Rough figures, taken from calculations and perturbed at random

low quartz (SiO2), complex formed by a substitutional Zr impurity at the Si site and a substitutional C impurity at the Si site
functional: approximate HSE06 hybrid DFT
remark: C_Si–Zr_Si(-2) has rearranged away from the named sites; the host may rearrange around C_Si–Zr_Si(-2)
E(−1/−2) - E_VBM: 6.98 eV